Machine-learning estimates, not calculations

## I4/mmm TiAl3(001)/C2/m Gd3BiO3(100)
ML-r2SCAN+rVV10 results
remark: this method failed a lab check: work of separation
ideal work of separation (W_sep): 2.08 J/m^2

## P-6m2 TaN(10-10) on Fm-3m Pd(100)
ML-r2SCAN+rVV10 results
ideal work of separation (W_sep): 2.58 J/m^2